Machine-learning estimates, not calculations

At the ML-predicted HSE06 level, a complex of a substitutional Ta impurity at the Hf site and a substitutional B impurity at the Hf site (TaHf–BHf) in o-HfO2 [Pca2_1, orthorhombic] shows a pair binding energy (B_Hf (q = -2) + Ta_Hf (q = -4) ⇌ (B_Hf–Ta_Hf) (q = -6), positive means attraction) of -0.31 eV.

According to ML-HSE06, a complex of a Fe interstitial defect and a substitutional F impurity at the N site (Fe_i–F_N) in GaN has a pair binding energy (F_N (q = 0) + Fe_i (q = 0) ⇌ (F_N–Fe_i) (q = 0), positive means attraction) of 0.89 eV.

At the ML-predicted HSE06 level, P on Si's site next to Ta on Si's site in β-Si3N4 [P63/m] shows a pair binding energy (Fermi level in the middle of the gap, positive means attraction) of -0.4 eV.

According to ML-predicted HSE06, S on As's site next to Sr on Al's site in zinc-blende AlAs [F-43m] has a pair binding energy (S_As (q = +1) + Sr_Al (q = -1) ⇌ (S_As–Sr_Al) (q = 0), positive means attraction) of 1 eV.

At the surrogate HSE06 level, a complex of a F interstitial defect and a substitutional Fe impurity at the Al site (F_i–Fe_Al) in sapphire (Al2O3) shows a pair binding energy (Fe_Al (q = -1) + F_i (q = -1) ⇌ (Fe_Al–F_i) (q = -2), positive means attraction) of -0.02 eV.

According to ML-estimated HSE06, a complex of a Ni interstitial defect and a substitutional Re impurity at the Ga site (Ni_i–Re_Ga) in beta-Ga2O3 has a pair binding energy (Re_Ga (q = 0) + Ni_i (q = 0) ⇌ (Re_Ga–Ni_i) (q = 0), positive means attraction) of 0.43 eV.

According to ML-estimated HSE06, a vacancy of Zr next to interstitial C in monoclinic ZrO2 [P21/c] has a pair binding energy (Va_Zr (q = -2) + C_i (q = +4) ⇌ (Va_Zr–C_i) (q = +2), positive means attraction) of 5.01 eV.

According to ML-estimated HSE06, Ga on Si's site next to Ta on Si's site in diamond cubic Si [Fd-3m] has a pair binding energy (neutral pair from neutral constituents, positive means attraction) of 1.79 eV.

According to ML-estimated HSE06, a complex of a vacant Zn site and a substitutional Re impurity at the Ga site (VZn–ReGa) in monoclinic InGaZnO4 [P2/m, monoclinic] (ordered alloy) has a pair binding energy (neutral pair from neutral constituents, positive means attraction) of 4.67 eV.

According to surrogate HSE06, a complex of a substitutional Mg impurity at the Si site and a substitutional La impurity at the Si site (MgSi–LaSi) in 4H-SiC has a pair binding energy (La_Si (q = -1) + Mg_Si (q = -2) ⇌ (La_Si–Mg_Si) (q = -3), positive means attraction) of -0.75 eV.

According to ML-estimated HSE06, a complex of a substitutional W impurity at the Si site and a substitutional B impurity at the Si site (WSi–BSi) in zinc-blende Si0.5Ge0.5 (ordered alloy) has a pair binding energy (B_Si (q = -1) + W_Si (q = +1) ⇌ (B_Si–W_Si) (q = 0), positive means attraction) of 0.33 eV.

At the ML-predicted HSE06 level, a complex of a substitutional Sn impurity at the Si site and a substitutional Li impurity at the Si site (SnSi–LiSi) in quartz (SiO2) [P3_221, trigonal] shows a pair binding energy (Li_Si (q = 0) + Sn_Si (q = 0) ⇌ (Li_Si–Sn_Si) (q = 0), positive means attraction) of 1.13 eV.

According to surrogate HSE06, a complex of a Ni interstitial defect and a Cu interstitial defect (Ni_i–Cu_i) in InP has a pair binding energy (Cu_i (q = +1) + Ni_i (q = 0) ⇌ (Cu_i–Ni_i) (q = +1), positive means attraction) of 0.2 eV.

At the ML-estimated HSE06 level, a Ge-vacancy complex (VC–GeC) in cubic diamond (C) shows a pair binding energy (neutral pair from neutral constituents, positive means attraction) of 6.32 eV.

According to ML-estimated HSE06, a complex of a Mn interstitial defect and a substitutional As impurity at the O site (Mn_i–As_O) in tetragonal rutile SnO2 has a pair binding energy (As_O (q = +1) + Mn_i (q = +2) ⇌ (As_O–Mn_i) (q = +3), positive means attraction) of 0.72 eV.

According to surrogate HSE06, a complex of a substitutional Si impurity at the As site and a substitutional In impurity at the Ga site (SiAs–InGa) in GaAs has a pair binding energy (Fermi level at the conduction band minimum, positive means attraction) of -0.04 eV.

At the ML-predicted HSE06 level, Ca on In's site next to Zr on In's site in bixbyite In2O3 [Ia-3] shows a pair binding energy (Ca_In (q = -1) + Zr_In (q = +1) ⇌ (Ca_In–Zr_In) (q = 0), positive means attraction) of 0.54 eV.

According to ML-HSE06, a complex of a Cl interstitial defect and a vacant Si site (Cl_i–Va_Si) in sinoite (Si2N2O) has a pair binding energy (Fermi level in the middle of the gap, positive means attraction) of 3.35 eV.

At the surrogate HSE06 level, N on B's site next to interstitial F in h-BN [P63/mmc] shows a pair binding energy (N_B (q = 0) + F_i (q = -1) ⇌ (N_B–F_i) (q = -1), positive means attraction) of 1.05 eV.

At the ML-HSE06 level, Br on As's site next to Te on As's site in CuAu-type InGaAs2 (an ordered alloy) shows a pair binding energy (Br_As (q = +2) + Te_As (q = +1) + 2 e⁻ ⇌ (Br_As–Te_As) (q = +1), positive means attraction) of -0.43 eV.

According to ML-predicted HSE06, a complex of a C interstitial defect and a substitutional Ge impurity at the Hf site (C_i–Ge_Hf) in monoclinic ordered Hf0.5Zr0.5O2 [Pc, monoclinic] (ordered alloy) has a pair binding energy (neutral pair from neutral constituents, positive means attraction) of 1.32 eV.

According to ML-predicted HSE06, a complex of a substitutional S impurity at the O site and a substitutional La impurity at the Ti site (SO–LaTi) in rutile TiO2 has a pair binding energy (La_Ti (q = -1) + S_O (q = +8) ⇌ (La_Ti–S_O) (q = +7), positive means attraction) of 0.71 eV.

At the ML-predicted HSE06 level, a complex of a Na interstitial defect and a substitutional Sn impurity at the Al site (Na_i–Sn_Al) in AlN shows a pair binding energy (Sn_Al (q = +1) + Na_i (q = +1) ⇌ (Sn_Al–Na_i) (q = +2), positive means attraction) of -0.5 eV.

According to ML-estimated HSE06, a complex of a H interstitial defect and a substitutional Be impurity at the W site (H_i–Be_W) in tungstenite (WS2) [P6_3/mmc, hexagonal] has a pair binding energy (Be_W (q = -2) + H_i (q = 0) ⇌ (Be_W–H_i) (q = -2), positive means attraction) of 1.97 eV.